# Properties predicted by machine learning for possibly hypothetical materials

With ML-r²SCAN+rVV10 with HSE06 band edges, we obtain for a Ni(100) [Fm3̄m] contact on AgGaTe₂(101) [I4̄2d] (remark: this method failed a lab check) a Schottky barrier height for electrons of 0.63 eV.

Calculations on Bi deposited on a-ZrO₂, with 4.5 O/nm² at the interface with ML-r²SCAN (remark: a learned potential made the glass) yield a work of separation W_sep without relaxation of 2.25 J m-2.

Calculations on amorphous Sn₀.₅₄Al₀.₂₇Si₀.₁₂Ga₀.₀₇O₁.₈₃ with ML-r²SCAN with HSE06's shift (remark: a learned potential made the glass; this method failed a lab check) yield a predicted Tauc band gap of 3.02 eV.

Calculations on Mg4BeSe5 (I-4) with ML-HSE06 yield a high-frequency relative permittivity of 4.49.

With ML-HSE06, we obtain for InAu₂Mg₈ (Imm2) a predicted electronic band gap of 0.00 eV.

With ML-HSE06 + SOC, we obtain for the Ge₀.₇₅Si₀.₂₅/Si₀.₂₁₈₇₅Ge₀.₆₈₇₅Sn₀.₀₉₃₇₅ heterojunction, coherently strained to (001)-oriented Ge (remark: this method failed a lab check) a barrier height for electrons going from Si₀.₂₅Ge₀.₇₅ to Si₀.₂₁₈₇₅Ge₀.₆₈₇₅Sn₀.₀₉₃₇₅ of 0.11 eV.

Calculations on Al vacancy in CdAlAsSe (R3m) (in the growth that favours it most) with ML-r²SCAN+rVV10 with HSE06 band edges (remark: further charges may be stable) yield a formation energy with the Fermi level at midgap of 3.17 eV.

With ML-r²SCAN, we obtain for a neutral C vacancy in Mn₂C (Pnnm) (C-rich) an energy of formation of 0.65 eV.

Calculations on the WB(001) [I4₁/amd]/NiAl(110) [Pm3̄m] interface with ML-r²SCAN+rVV10 (remark: this method failed a lab check) yield an interfacial work of separation of 3.75 J m-2.

With ML-r²SCAN, we obtain for amorphous Al54Se19Si19Zn8 oxide (remark: a learned potential made the glass) a static dielectric constant of 7.49.

Calculations on Ti2Ga3NiO6 (P321) with ML-HSE06 with spin-orbit coupling yield a predicted electronic band gap of 0.00 eV.

Calculations on Nb₇TaAl₈Ba₁₆O₄₈ (P3m1) with ML-r²SCAN yield a compression modulus of 155 GPa.

With ML-r²SCAN, we obtain for AlHSe (Pbca) a me* of 0.57 mₑ.

Calculations on a neutral Ti vacancy in Ti₅B₆ (Cmmm) (Ti-rich) with ML-r²SCAN yield an energy of formation of 4.66 eV.

Calculations on ZnRhAs₄(102) surface (P4/mmm) with ML-r²SCAN yield a work function Φ of 4.78 eV.

With ML-HSE06, we obtain for substitutional Co on the Hf site in Sr₇HfB₆O₁₈ (R3̄) (remark: further charges may be stable) an acceptor ionization energy (0/1−) of 1.08 eV.

Calculations on MnTaZr (Imma) with ML-r²SCAN yield a G of 66 GPa.

With ML-r²SCAN, we obtain for the Hf impurity in Al at T = 750 K a free energy of solute segregation to grain boundaries of -0.32 eV.

With ML-HSE06, we obtain for Ga vacancy in LaGaSe2 (Pmc21) (remark: further charges may be stable) an acceptor ionization energy (0/1−) of 0.02 eV.

Calculations on ScCrFe₂O₆ (R3̄) with ML-r²SCAN+U and HSE06 yield a low-frequency dielectric constant of 18.2.

Calculations on the Si(111)–PtAl₂ interface, with interfacial Er with ML-r²SCAN with HSE06 band edges (remark: this method failed a lab check; 4f levels left out) yield a Schottky barrier height for electrons of 0.53 eV.

With ML-r²SCAN+rVV10 with HSE06 band edges, we obtain for a MoO₂(001) [P4₂/mnm] contact on AlNbO₄(001) [C2/m] (remark: this method failed a lab check) a Schottky barrier height for electrons of 1.37 eV.

Calculations on Fm-3m CaF2(111) on Fd-3m La2Zr2O7(110), fit 2 with ML-r²SCAN+rVV10 with HSE06 band edges yield a barrier height for holes going from CaF₂ to La₂Zr₂O₇ of -2.83 eV.

With an ML model of a dielectric-dependent hybrid + SOC, we obtain for the KNbO₃/LaIn₀.₅Al₀.₅O₃ heterojunction, coherently strained to (001)-oriented KTa₀.₂₅Nb₀.₇₅O₃ (remark: this method failed a lab check) a barrier height for electrons going from KNbO₃ to LaAl₀.₅In₀.₅O₃ of 3.21 eV.

Calculations on Co3Ir on amorphous HfO2 with 7 O/nm² between them with ML-r²SCAN (remark: a learned potential made the glass) yield a work of separation W_sep without relaxation of 2.49 J m-2.

With ML-r²SCAN+U, we obtain for barium manganese niobate (Ba₃MnNb₂O₉) (P3̄m1) (at 300 K) an isotope-pure lattice thermal conductivity (LTC) of 3.7 W/m-K.

Calculations on bilayer Cu2WS4 with ML-r²SCAN+rVV10 (remark: this method failed a lab check) yield a work of adhesion of 0.274 J m-2.

With an ML model of a dielectric-dependent hybrid + SOC, we obtain for the β-Ga₁.₅Al₀.₅O₃/β-Al₀.₇₅In₀.₅Ga₀.₇₅O₃ heterojunction, coherently strained to (010)-oriented β-In₀.₂₅Ga₁.₇₅O₃ (remark: this method failed a lab check) a barrier height for holes going from β-Al₀.₅Ga₁.₅O₃ to β-Al₀.₇₅In₀.₅Ga₀.₇₅O₃ of 0.07 eV.

With ML-r²SCAN, we obtain for AlZrHf₂ (P4/mmm) a predicted electronic band gap of 0.00 eV.

With ML-r²SCAN+rVV10, we obtain for AuGeP2 (P21/c) a predicted electronic band gap of 0.00 eV.

With ML-RPBE, we obtain for GaNa₆Ge₂(011̄2) surface (R3̄m) an O adsorption energy (RPBE) of -0.70 eV.

Calculations on Fe₂Li₃SbO₆(010) surface (Cm) (from the bulk band edges) with ML-r²SCAN+U yield an ionization potential (IP) of 4.28 eV.